Approximate values: calculated results with some random noise added.

With approximate r2SCAN (Ansatz, on VASP's structure), the segregation energy from the bulk for substitutional C on Si site 1 (2 Ge and 2 Si neighbors) in layer 2 of the a-Ti$_{0.50}$(Si,Ge)0.50/Si$_{0.5}$Ge$_{0.5}$ interface (sample 17) is -0.15 eV.
For In in place of Ge in the film of an a-Ti$_{0.50}$(Si,Ge)0.50-on-Si$_{0.5}$Ge$_{0.5}$ contact (site 17 of wide sample 3, coordination 5 Ti + 1 Ge + 3 Si), approximate HSE06 (VASP, unrelaxed) gives the segregation energy from the bulk as 0.23 eV.
Approximate r2SCAN (VASP, relaxed) puts the segregation energy from the bulk for In for Si in plane 3 (site 4, with 1 Ti and 4 Si as neighbours) at a contact of amorphous Ti0.50Si0.50 on Si, sample 2 at -1.23 eV.
Estimated segregation energy from the bulk for sample 2 of the Si$_{0.5}$Ge$_{0.5}$/amorphous Ti$_{0.50}$(Si,Ge)0.50 junction with Si replaced by Ga at site 2 of plane 2 (neighbour shell of 1 Ti, 2 Ge and 2 Si) (approximate HSE06 (VASP, unrelaxed)): -0.89 eV.
As for the boron dopant replacing silicon at site 3 of atomic plane 3 (coordinated by 4 Si) at the interface between silicon and amorphous Zr$_{0.50}$Si$_{0.50}$, sample 1, the segregation energy from the bulk with approximate r2SCAN (VASP, relaxed) comes out at -0.21 eV.
If you need the segregation energy from the bulk for the boron dopant replacing silicon at site 1 of atomic plane 3 (coordinated by 4 Si) at the interface between silicon and amorphous Zr$_{0.50}$Si$_{0.50}$, sample 1, approximate r2SCAN (VASP, relaxed) gives about -0.19 eV.
In the approximate r2SCAN (VASP, unrelaxed) description of the As_Si defect coordinated to 4 Ti and 2 Si at site 3 in plane 1 of Si/a-Ti$_{0.50}$Si$_{0.50}$ junction sample 14, the segregation energy from the bulk is about -1.0 eV.
If approximate HSE06 with spin–orbit coupling is used for Ga for Si in the film (site 7, with 7 Ti and 1 Si as neighbours) at a contact of amorphous Ti0.50Si0.50 on Si, sample 15, the resulting segregation energy from the bulk is -1.1 eV.
Note on sample 3 of the Si$_{0.5}$Ge$_{0.5}$/amorphous Ti$_{0.62}$(Si,Ge)0.38 junction with Si replaced by Ga at site 1 of plane 1 (neighbour shell of 3 Ti, 2 Ge and 1 Si): segregation energy from the bulk with approximate HSE06 with spin–orbit coupling is -1.00 eV.
For the phosphorus dopant replacing silicon at site 4 of atomic plane 3 (coordinated by 4 Si) at the interface between silicon and amorphous Ti$_{0.50}$Si$_{0.50}$, sample 17, the segregation energy from the bulk at the approximate r2SCAN (VASP, relaxed) level of theory is -0.11 eV.
The segregation energy from the bulk that approximate r2SCAN (VASP, relaxed, spin orbit: False) assigns to the indium dopant replacing silicon at site 1 of atomic plane 2 (coordinated by 4 Si) at the interface between silicon and amorphous Pt$_{0.50}$Si$_{0.50}$, sample 1 is about -0.4 eV.
The entry for Sb substituting for Ge in plane 3 at the interface of amorphous Ti$_{0.33}$(Si,Ge)0.67 on Si$_{0.5}$Ge$_{0.5}$ (site 4, with 1 Ti, 1 Ge and 3 Si neighbors, sample 4) records the approximate r2SCAN (Ansatz, on VASP's structure) segregation energy from the bulk as -0.01 eV.
The approximate r2SCAN (VASP, relaxed, k points: 4) data give the segregation energy from the bulk for the gallium dopant replacing silicon at site 1 of atomic plane 3 (coordinated by 4 Si) at the interface between silicon and amorphous Ti$_{0.50}$Si$_{0.50}$, sample 7 as about -0.92 eV.
